Machine-learning estimates, not calculations

Im-3m W(110) on P4/mmm FePt(100) by surrogate r2SCAN+rVV10 -> work of separation 5.1 J/m²
P63/mmc NbSe2(0001) on Pnma SrZnO2(001) by surrogate r2SCAN+rVV10 (remark: this method failed a lab check: work of separation) -> work of separation 0.64 J/m²
face-centered cubic silver(111)/trigonal titanium diselenide (0001) interface by surrogate r2SCAN+rVV10 -> work of separation 1.03 J/m²
tetragonal Ba2ZnN2(101)/hexagonal CaIn2P2(0001) interface by surrogate r2SCAN+rVV10 -> work of separation 1.02 J/m²
P63/mmc Zr2InN(0001) on Cm AlGa3N4(010) [wurtzite (11-20)] by surrogate r2SCAN+rVV10 (remark: this method failed a lab check: work of separation) -> work of separation 3.42 J/m²
cubic ruthenium aluminide (110)/cubic Laves phase NdMg2(110) interface by surrogate r2SCAN+rVV10 -> work of separation 3.13 J/m²
P63/m Nb3S4(11-20) on Cmcm TaB(001) by surrogate r2SCAN+rVV10 -> work of separation 2.83 J/m²
Im-3m Li(111) on P42/nmc HfO2(001) by surrogate r2SCAN+rVV10 (remark: this method failed a lab check: work of separation) -> work of separation 1.32 J/m²
hexagonal Ta2AlC(0001)/cubic lithium selenide (111) interface by surrogate r2SCAN+rVV10 (remark: this method failed a lab check: work of separation) -> work of separation 1.03 J/m²
pyrite-type palladium diarsenide (110)/orthorhombic barium magnesium fluoride (010) interface by surrogate r2SCAN+rVV10 (remark: this method failed a lab check: work of separation) -> work of separation 0.4 J/m²
cubic barium stannate (110)/rhombohedral Ca2PI(0001) interface by surrogate r2SCAN+rVV10 -> work of separation 0.34 J/m²
tetragonal V3B2(110)/γ-Mg2GeO4(110) interface by surrogate r2SCAN+rVV10 (remark: this method failed a lab check: work of separation) -> work of separation 3.57 J/m²
B35 CoSn(20-21)/orthorhombic distrontium silicide (010) interface by surrogate r2SCAN+rVV10 (remark: this method failed a lab check: work of separation) -> work of separation 1.93 J/m²
Pm-3m VTc(110) on Fd-3m Si(110) by surrogate r2SCAN+rVV10 (remark: this method failed a lab check: work of separation) -> work of separation 4.11 J/m²
P-4m2 CdZnTe2(100) [zincblende (110)] on I4/mmm Ba2ZnN2(110) by surrogate r2SCAN+rVV10 -> work of separation 0.72 J/m²
trigonal hafnium disulfide (0001)/cubic germanium telluride (111) interface by surrogate r2SCAN+rVV10 -> work of separation 0.28 J/m²
orthorhombic Hf3AlN(010)/tetragonal ditungsten boride (101) interface by surrogate r2SCAN+rVV10 -> work of separation 4.96 J/m²
orthorhombic Pd7Se4(010)/hexagonal lithium arsenide (10-11) interface by surrogate r2SCAN+rVV10 (remark: this method failed a lab check: work of separation) -> work of separation 1.81 J/m²
rhombohedral perovskite LaCuO3(10-14)/A15 Nb3Au(100) interface by surrogate r2SCAN+rVV10 -> work of separation 4.84 J/m²
cubic ScPt(111)/hexagonal ruthenium(10-11) interface by surrogate r2SCAN+rVV10 -> work of separation 3.79 J/m²
B32 LiGa(110)/defect chalcopyrite zinc indium telluride (100) interface by surrogate r2SCAN+rVV10 (remark: this method failed a lab check: work of separation) -> work of separation 0.9 J/m²
Al(001) on TiSi-ended Ti5Si3(10−11) (Mn5Si3 structure) by surrogate r2SCAN+rVV10 (remark: this method has passed no lab check, and failed one on pairs that react) -> work of separation 2.77 J/m²
cubic Ta3Al2C(100)/silica(001) (P41212) interface by surrogate r2SCAN+rVV10 (remark: this method failed a lab check: work of separation) -> work of separation 2.69 J/m²
α-W(110)/chalcopyrite silver aluminum telluride (110) interface by surrogate r2SCAN+rVV10 (remark: this method failed a lab check: work of separation) -> work of separation 2.01 J/m²
cubic LiZn(100)/trigonal platinum disulfide (0001) interface by surrogate r2SCAN+rVV10 (remark: this method failed a lab check: work of separation) -> work of separation 1.09 J/m²
hexagonal dysprosium(0001)/hexagonal Ta3AlC2(0001) interface by surrogate r2SCAN+rVV10 -> work of separation 3.59 J/m²
3R-CuCrO2(1-102)/cubic platinum diphosphide (100) interface by surrogate r2SCAN+rVV10 -> work of separation 1.28 J/m²
tetragonal zinc thiogallate (100)/cubic antiperovskite potassium auride oxide (100) interface by surrogate r2SCAN+rVV10 -> work of separation 1.06 J/m²
hexagonal zinc oxide (0001)B/cubic ceria(111) interface by surrogate r2SCAN+rVV10 -> work of separation 1.68 J/m²
R-3m SmSI(0001) on R-3m Ba3Nb2O8(0001) by surrogate r2SCAN+rVV10 -> work of separation 0.25 J/m²
gold(111) on a boron oxide (01−11) (trigonal boria type) substrate by surrogate r2SCAN+rVV10 (remark: this method failed a lab check: a work of adhesion's change between two substrates) -> work of separation 0.34 J/m²
trigonal zirconium disulfide (0001)/monoclinic vanadium pentoxide (001) interface by surrogate r2SCAN+rVV10 -> work of separation 0.21 J/m²